crystal	space group	functional	result
ordered CdGeAs0.5P1.5	P21/c	ML-r²SCAN	r2SCAN high-frequency relative permittivity 11.4
IrSr2F8	C2/m	ML-HSE06	high-frequency dielectric constant ε∞ 2.24
Ba2PaAs3	C2/m	ML-r²SCAN and r²SCAN+rVV10	high-frequency dielectric constant ε∞ 11.6
Na6Mg5As2O8	Cc	ML-r²SCAN	r2SCAN high-frequency relative permittivity 3.59
ordered Al2In0.5Ga0.5CrSe6	P-1	ML-r²SCAN and r²SCAN+rVV10	high-frequency dielectric constant ε∞ 7.46
BeZnSn2As4	I-4	ML-r²SCAN	high-frequency dielectric constant ε∞ 12.4
FeNaRb2O3	Cmme	ML-HSE06	high-frequency dielectric constant ε∞ 3.11
Cr(BF4)2	C2/m	ML-HSE06	high-frequency dielectric constant ε∞ 1.90
Cu3Al2Se6O18	P21/c	ML-r²SCAN	high-frequency dielectric constant ε∞ 3.79
KNdW2O8 (potassium neodymium tungstate)	C2/m	ML-HSE06	high-frequency dielectric constant ε∞ 3.70
YAu3S3	R3c	ML-HSE06	high-frequency dielectric constant ε∞ 7.40
PbWF5	C2/c	ML-r²SCAN+U and HSE06	high-frequency dielectric constant ε∞ 2.70
Sr6O11	P-1	ML-r²SCAN+U and HSE06	high-frequency dielectric constant ε∞ 3.03
Ag2GeSe2Te	Cmc21	ML-r²SCAN and r²SCAN+rVV10	high-frequency dielectric constant ε∞ 10.7
Mo9Y5As7O40	Cm	ML-r²SCAN+U and HSE06	high-frequency dielectric constant ε∞ 4.16
orthorhombic AlTmO3	-	ML-r²SCAN	r2SCAN high-frequency relative permittivity 3.78